# A fitted model's guesses for possibly hypothetical materials (not first-principles results)

Crystal; Functional; Remark; Result
La0.5Bi0.5Ga0.5Sc0.5O3/La0.5Bi0.5Lu0.5Y0.5O3 interface, (001) orientation, at the in-plane lattice constant of BiLuO3; an ML model of a dielectric-dependent hybrid with spin–orbit coupling; this method failed a lab check; ΔE_c (La0.5Bi0.5Lu0.5Y0.5O3 relative to La0.5Bi0.5Ga0.5Sc0.5O3) 0.46 eV
YScO3/BaTiO3 on PbTiO3(001); an ML model of a dielectric-dependent hybrid with spin–orbit coupling; this method failed a lab check; ΔE_c (BaTiO3 relative to YScO3) -3.29 eV
PbZrO3/KNbO3 interface, (001) orientation, at the in-plane lattice constant of SrTiO3; an ML model of a dielectric-dependent hybrid with spin–orbit coupling; this method failed a lab check; ΔE_c (KNbO3 relative to PbZrO3) -1.22 eV
SrHf0.5Zr0.5O3/Sr0.5Ba0.5ZrO3 interface, (001) orientation, at the in-plane lattice constant of SrTiO3; an ML model of a dielectric-dependent hybrid with spin–orbit coupling; this method failed a lab check; ΔE_c (Ba0.5Sr0.5ZrO3 relative to SrZr0.5Hf0.5O3) -0.60 eV
NaSbO3/Sr0.5Ba0.5TiO3 interface, (001) orientation, at the in-plane lattice constant of BaTiO3; an ML model of a dielectric-dependent hybrid with spin–orbit coupling; this method failed a lab check; ΔE_c (Ba0.5Sr0.5TiO3 relative to NaSbO3) 1.28 eV
Sr0.5Pb0.5TiO3/NaNbO3 on KTaO3(001); an ML model of a dielectric-dependent hybrid with spin–orbit coupling; this method failed a lab check; ΔE_c (NaNbO3 relative to Sr0.5Pb0.5TiO3) -0.36 eV
LaInO3/Ba0.5Ca0.5Zr0.25Hf0.75O3 interface, (001) orientation, at the in-plane lattice constant of SrTiO3; an ML model of a dielectric-dependent hybrid with spin–orbit coupling; this method failed a lab check; ΔE_c (Ba0.5Ca0.5Zr0.25Hf0.75O3 relative to LaInO3) 0.15 eV
β-In0.25Al0.75GaO3/β-In0.5Al1.5O3 interface, (010) orientation, at the in-plane lattice constant of β-AlIn0.25Ga0.75O3; an ML model of a dielectric-dependent hybrid with spin–orbit coupling; this method failed a lab check; ΔE_c (β-Al1.5In0.5O3 relative to β-Al0.75In0.25GaO3) 0.29 eV